Machine-learning estimates, not calculations

Within ML-predicted r2SCAN+rVV10, Zr3GeO8(001) on top of ScTaO4(010) is found to have a work of separation of 2.44 J/m². Within ML-predicted r2SCAN+rVV10, C2/m Nb6C5(11-1) on I-42m V3S(101) is found to have a work of separation of 4.19 J/m². N-terminated MoN(11−20) with a V(110) overlayer was studied in ML-predicted r2SCAN+rVV10 (remark: this method has passed no lab check, and failed one on pairs that react), where its work of separation equals 4.71 J/m². Within ML-predicted r2SCAN+rVV10, BAs(110) on top of Ag2O(110) is found to have a work of separation of 1.35 J/m². BaSrTi2O6(100) [perovskite (110)] on top of MgAl2O4(110) was studied in ML-predicted r2SCAN+rVV10, where its work of separation equals 2.55 J/m². P63/mmc Mo2GaC(10-10) on R-3m RbHoSe2(10-14) was studied in ML-predicted r2SCAN+rVV10 (remark: this method failed a lab check: work of separation), where its work of separation equals 0.72 J/m². Ta2Se3(10-1) on top of PdCoO2(01-15) was studied in ML-predicted r2SCAN+rVV10, where its work of separation equals 1.26 J/m². CoSi(001) with a Cr(110) overlayer was studied in ML-predicted r2SCAN+rVV10 (remark: this method has passed no lab check, and failed one on pairs that react), where its work of separation equals 4.09 J/m².